Approximate values from a learned model for possibly hypothetical materials (not calculations):

Crystal & Space group & Case & Method & Remark & Result \\
\hline
MnFeGe₂ & P2₁, no. 4 & (1 0 2̄) slab & ML-r2SCAN & - & work function 4.52 eV \\
Ti4P3 on BAs(001) & - & - & ML-r2SCAN with HSE06 band edges & this method failed a lab check & electron barrier 1.19 eV \\
Cu₂HgGeS₄ & Pmn2₁, no. 31 & Mg dopant on a Cu site & ML-r2SCAN with HSE06 band edges & further charges may be stable & transition level above valence band (+1/0) 1.17 eV \\
Si3PCl & P-43m & - & ML-r2SCAN+D4 & without LO-TO splitting & highest zone-center phonon frequency 540 cm-1 \\
CsSr₁₂PaSiNi₃O₂₀ & P6₃/mmc, no. 194 & - & ML-r2SCAN and HSE06 & - & static dielectric constant 13.0 \\
Na2HgO2 & I4/mmm & N on O's site, in the growth that favours it most & ML-r2SCAN with HSE06 band edges & further charges may be stable & formation energy with Fermi level in mid gap 3.47 eV \\
K₂Rb₃Zr₄Ag₅S₁₃ & C2/m, no. 12 & - & ML-r2SCAN+rVV10 & - & shear modulus 19.6 GPa \\
Li4TaNb3O12 & R3 & Mg on Li's site, in the growth that favours it most & ML-r2SCAN with HSE06 band edges & further charges may be stable & formation energy with Fermi level in mid gap -1.35 eV \\
amorphous Si49Al39Y12 oxynitride with 25% N & - & - & ML-r2SCAN & a learned potential made the glass & estimated gap with tail states 3.60 eV \\
AlLi₂Sn₅Te₈ & I4/mmm, no. 139 & (1 0 0) slab & an ML model of the study of adsorption in HSE06 (starting from r2SCAN's structures) & - & adsorption energy of H by HSE06 -0.22 eV \\
LiBO₂ & Cc, no. 9 & interstitial B & ML-r2SCAN with HSE06 band edges & further charges may be stable & transition level above valence band (0/-1) 5.57 eV \\
YSb & Fm3̄m, no. 225 & - & ML-r2SCAN & - & phonon-limited resistivity at 300 K 22.6 μΩ cm \\
CaMg₃Te₉P₄O₃ & P2₁, no. 4 & Te-site vacancy, in the growth that favours it most & ML-r2SCAN+rVV10 with HSE06 band edges & further charges may be stable & formation energy with Fermi level in mid gap 0.97 eV \\
diamond(001)/V₃Ir interface & - & - & ML-r2SCAN with HSE06 band edges & this method failed a lab check & electron barrier 3.89 eV \\
La₂NiGe₂ & C2/m, no. 12 & - & ML-r2SCAN & - & bulk modulus 73 GPa \\
BaTiSi3O9 & P-6c2 & (11-20) surface, from the bulk band edges & ML-r2SCAN & - & ionization energy 8.32 eV \\